Surrogate-model predictions

Compound & Theory & Remark & Work of separation [J/m²] \\
\hline
bcc Cs(110) with a CrB-type NiB(010) overlayer & surrogate r²SCAN+rVV10 & - & 0.93 \\
Hf(0001)/rock salt-structured CaO(110) stack & surrogate r²SCAN+rVV10 & this method failed a lab check: a work of adhesion's change between two substrates & 2.14 \\
tetragonal Ba2SnO4(001) with an orthorhombic LaAsTe(100) overlayer & surrogate r²SCAN+rVV10 & - & 0.96 \\
Na(110)/Ti-terminated orthorhombic perovskite-structured CaTiO3(010) stack & surrogate r²SCAN+rVV10 & this method failed a lab check: a work of adhesion's change between two substrates & 1.16 \\
P63/mmc Na3Sb(0001) on P-3c1 Mg4Nb2O9(0001) & surrogate r²SCAN+rVV10 & - & 1.47 \\
F-43m ZnTe(110) on Cmc21 K2S3(010) & surrogate r²SCAN+rVV10 & - & 0.38 \\
Fm-3m Th(111) on F-43m ZnSe(100) & surrogate r²SCAN+rVV10 & this method failed a lab check: work of separation & 1.83 \\
face-centered cubic Ag(100) with a 413 MAX phase AlTi4N3(0001) overlayer & surrogate r²SCAN+rVV10 & - & 3.27 \\